A fitted model's guesses (not first-principles results).

Task: estimate the ML-HSE06+SOC result for Si0.09375Ge0.90625/Si0.78125Ge0.21875 on Si0.5Ge0.5(001) (remark: this method failed a lab check).
Answer: band offset CBM(Si0.78125Ge0.21875) − CBM(Si0.09375Ge0.90625) -0.48 eV